# Learned estimates of DFT results for known or invented materials (not first-principles results)

[ML-r²SCAN] RuIn2GeN4 (space group I-42m): ionic dielectric constant = 7.9
[ML-r2SCAN+rVV10] orthorhombic TlBr2 (space group Pbca), at 300 kelvin: median phonon MFP for thermal transport = 5.6 nm